# Predictions of a model fitted to DFT for real and hypothetical materials

Crystal; Symmetry; Functional; Elastic constant (C66) [GPa]
Ag6Ge2S7; P2/c; ML-r²SCAN; 13.8
ZrCu2Al4; P21/m, #11; ML-r²SCAN; 83.7
Ni3CuSe2S2; Cmm2, #35; ML-r²SCAN; 20.4
Mg6Al6In3AgSe4S16; I-42m, #121; ML-r²SCAN+rVV10; 24.5
Ca2GaAg2; I4/mmm, #139; ML-r²SCAN; 28.1
VW5Mo2; I4/mmm, #139; ML-r²SCAN; 127.0
La2Cu3Al; C2/m; ML-r²SCAN; 18.3
YLa3Se6; P21/m; ML-r²SCAN; 26.8